Surrogate-model predictions

| compound | theory | remark | result |
|---|---|---|---|
| film of tetragonal Ta$_3$B$_2$ (100) on rhombohedral BaGeF$_6$ (11$\bar{2}$0) | ML-r2SCAN+rVV10 | this method failed a lab check: work of separation | work of separation (WoS) 0.97 J/m² |
| film of orthorhombic RuB$_2$ (100) on Heusler Co$_2$MnGe (111) | ML-r2SCAN+rVV10 | - | work of separation (WoS) 4.35 J/m² |
| film of fcc Cu (100) on orthorhombic Co$_2$Si (100) | ML-r2SCAN+rVV10 | - | work of separation (WoS) 3.78 J/m² |
| film of tetragonal W$_2$B (211) on tetragonal AlInP$_2$ (001) [zincblende (100)] | ML-r2SCAN+rVV10 | this method failed a lab check: work of separation | work of separation (WoS) 2.34 J/m² |
| film of cubic MgPd (110) on monoclinic ZnSiO$_3$ (110) | ML-r2SCAN+rVV10 | this method failed a lab check: work of separation | work of separation (WoS) 1.36 J/m² |
| film of tetragonal MnPd (001) on cubic Ir (110) | ML-r2SCAN+rVV10 | - | work of separation (WoS) 5.2 J/m² |
| film of cubic AgBr (110) on cubic Ge (110) | ML-r2SCAN+rVV10 | - | work of separation (WoS) 1.05 J/m² |
| film of tetragonal TaO$_2$ (110) on tetragonal Ba$_2$HfS$_4$ (001) | ML-r2SCAN+rVV10 | this method failed a lab check: work of separation | work of separation (WoS) 1.07 J/m² |
| Fm-3m Co(100) on R-3m YOF(0001) | ML-r2SCAN+rVV10 | this method failed a lab check: work of separation | work of separation (WoS) 0.43 J/m² |
| Au(111) on NbB(111) (CrB structure) | ML-r2SCAN+rVV10 | this method has passed no lab check, and failed one on pairs that react | interfacial cleavage energy 2.87 J/m² |
| film of rhombohedral Ti$_8$C$_5$ (01$\bar{1}$2) on TaN (11$\bar{2}$0) [P$\bar{6}$2m] | ML-r2SCAN+rVV10 | - | work of separation (WoS) 2.96 J/m² |
| LaOCl (001) (matlockite structure)/Zr (0001) interface | ML-r2SCAN+rVV10 | this method failed a lab check: a work of adhesion's change between two substrates | interfacial cleavage energy 0.9 J/m² |
| film of D03 LaMg$_3$ (111) on β-Ta$_2$N (0001) | ML-r2SCAN+rVV10 | - | work of separation (WoS) 3.13 J/m² |
| I4/mmm MoSi2(101) on Fm-3m HoTe(100) | ML-r2SCAN+rVV10 | - | work of separation (WoS) 1.78 J/m² |
| film of fcc Pd (111) on rhombohedral NaInSe$_2$ (11$\bar{2}$0) | ML-r2SCAN+rVV10 | this method failed a lab check: work of separation | work of separation (WoS) 1.71 J/m² |
| film of hexagonal Ti$_2$InN (0001) on hexagonal Pd$_2$Si (0001) | ML-r2SCAN+rVV10 | - | work of separation (WoS) 4.23 J/m² |
| P213 PtAl(110) on I4/mcm Fe2B(101) | ML-r2SCAN+rVV10 | - | work of separation (WoS) 3.7 J/m² |
| film of monoclinic Pd$_7$Se$_2$ (001) on rhombohedral LiPb (10$\bar{1}$1) | ML-r2SCAN+rVV10 | - | work of separation (WoS) 2.21 J/m² |
| film of tetragonal CoSn$_2$ (101) on C15 MgCu$_2$ (110) | ML-r2SCAN+rVV10 | - | work of separation (WoS) 2.08 J/m² |
| film of fcc Cu (110) on pyrochlore Ca$_2$Nb$_2$O$_7$ (110) | ML-r2SCAN+rVV10 | this method failed a lab check: work of separation | work of separation (WoS) 0.95 J/m² |
| film of cubic Nb$_3$Sn (111) on Td-TaIrTe$_4$ (001) | ML-r2SCAN+rVV10 | - | work of separation (WoS) 1.63 J/m² |
| film of fcc Au (110) on palmierite-type Ba$_3$V$_2$O$_8$ (0001) | ML-r2SCAN+rVV10 | this method failed a lab check: work of separation | work of separation (WoS) 0.52 J/m² |
| film of trigonal SrZn$_2$P$_2$ (0001) on orthorhombic Ta$_3$N$_5$ (001) | ML-r2SCAN+rVV10 | - | work of separation (WoS) 1.41 J/m² |
| film of bcc V (110) on tetragonal WSi$_2$ (001) | ML-r2SCAN+rVV10 | - | work of separation (WoS) 4.8 J/m² |